{"formula": "Ta0.64Hf0.31Sc0.05O2.295 glass", "xc": "ML-r²SCAN with HSE06's shift", "remark": "a learned potential made the glass; this method failed a lab check", "predicted optical band gap (Tauc) [eV]": 4.8}
{"formula": "Sr8RhCu2", "sg": "C2/m", "case": "(001) surface", "xc": "ML-r²SCAN", "electron work function [eV]": 2.6}
{"formula": "RuTa/a-Al2O3, with 4.5 interfacial O atoms per nm²", "xc": "ML-r²SCAN", "remark": "a learned potential made the glass; this method failed a lab check", "metal gate effective work function [eV]": 4.5}
{"formula": "LiInS2", "sg": "I-42d", "case": "S self-interstitial (S(i))", "xc": "ML-r²SCAN with HSE06 band edges", "remark": "further charges may be stable", "(0/+1) defect level above the top of the valence band [eV]": 0.7}
{"formula": "BP (110) deposited on As2Se3 (010), lattice match 2", "xc": "ML-r²SCAN+rVV10", "remark": "this method failed a lab check", "ideal work of separation [J m⁻²]": 0.5}
{"formula": "ZrN (100)/1L-GaS junction", "xc": "ML-r²SCAN+rVV10 with HSE06 band edges", "remark": "this method failed a lab check", "n-type Schottky barrier height [eV]": 0.4}
{"formula": "Si74Te26 glass", "xc": "ML-r²SCAN+D3", "remark": "a learned potential made the glass", "form. energy [eV per atom]": -0.1}
{"formula": "Ba4Hf3TeO13", "sg": "R3m", "xc": "ML-DD-RSH-CAM with spin-orbit coupling", "predicted bandgap [eV]": 6.1}